{"formula": "TiO2(101) (rutile type)–Pd(001) interface", "xc": "ML-r2SCAN+rVV10 with HSE06 band edges", "Schottky barrier height for electrons [eV]": 0.85}
{"formula": "scheelite-type CaMoO4(001)–AgMg(110) interface", "xc": "ML-r2SCAN+rVV10 with HSE06 band edges", "Schottky barrier height for electrons [eV]": 0.42}
{"formula": "wurtzite-type BeO(11−20)–Zn(0001) interface", "xc": "ML-r2SCAN+rVV10 with HSE06 band edges", "Schottky barrier height for electrons [eV]": 4.62}
{"formula": "ZrO2(100) (polar orthorhombic hafnia type)–Al(001) interface", "xc": "ML-r2SCAN+rVV10 with HSE06 band edges", "Schottky barrier height for electrons [eV]": 1.05}
{"formula": "orthorhombic perovskite-type SrSnO3(001)–Cr(110) interface", "xc": "ML-r2SCAN+rVV10 with HSE06 band edges", "Schottky barrier height for electrons [eV]": -0.25}
{"formula": "Sr-terminated orthorhombic perovskite-type SrSnO3(010)–Os(0001) interface", "xc": "ML-r2SCAN+rVV10 with HSE06 band edges", "Schottky barrier height for electrons [eV]": 0.52}
{"formula": "Pb(001) on BaO(001) (rock salt structure)", "xc": "ML-r2SCAN+rVV10 with HSE06 band edges", "Schottky barrier height for electrons [eV]": 1.45}
{"formula": "scheelite-type CaMoO4(112)–TiN(001) interface", "xc": "ML-r2SCAN+rVV10 with HSE06 band edges", "Schottky barrier height for electrons [eV]": 0.34}